compound; space group; system; method; remark; result
SrSc4Cu; Pmma; -; ML-r2SCAN meta-GGA; -; modulus of rigidity 23.5 GPa
triclinic ScMoSbO6; #2; S_O; ML-HSE06 hybrid DFT; further charges may be stable; (-/0) level relative to the valence band maximum 2.59 eV
Mg2Zn9CuO12; Pmn21; -; ML-r2SCAN meta-GGA; -; ε_s 9.2
amorphous Sn0.66Hf0.34O2; -; -; ML-r2SCAN with HSE06's shift; "a learned potential made the glass; this method failed a lab check"; predicted optical band gap (Tauc) 3.14 eV